Within ML-r2SCAN+rVV10, an Os(0001)/SrO-terminated SrTiO3(001) stack (remark: this method failed a lab check) is found to have a reversible work per unit area to separate the interface into two free surfaces of 0.82 J m⁻².